# ML estimates for materials that may not exist (not calculations)

formula	space group	case	theory	defect formation energy E_form of a closely spaced antisite pair [eV]
MoNi3	P63/mmc	paired Mo-on-Ni and Ni-on-Mo antisites, charge: 0	ML-DFT-r2SCAN	1.49
Cr2As	I4/mcm	paired As-on-Cr and Cr-on-As antisites, charge: 0	ML-DFT-r2SCAN	2.78
RhPdCuAl	P4mm	paired Al-on-Cu and Cu-on-Al antisites, charge: 0	ML-DFT-r2SCAN	0.40
Cr3Si-type V3Ni	-	paired Ni-on-V and V-on-Ni antisites, charge: 0	ML-DFT-r2SCAN	0.63
NaCu6O8	Fm-3m	Na and Cu on each other's sites, charge: 0	ML-DFT-r2SCAN	1.66
Hf4Co4Si7	I4/mmm	paired Co-on-Si and Si-on-Co antisites, charge: 0	ML-DFT-r2SCAN	1.86
titanium diboride	P6/mmm	paired B-on-Ti and Ti-on-B antisites, charge: 0	ML-DFT-r2SCAN	12.47
strontium zincate	Pnma	paired Sr-on-Zn and Zn-on-Sr antisites, charge: 0	ML-DFT-r2SCAN	2.58